Output of a DFT surrogate for real and hypothetical materials.

| crystal | symmetry | method | work function [eV] |
|---|---|---|---|
| Zr₆In₂N (111) surface | Fm3̄m | ML-r2SCAN meta-GGA | 4.13 |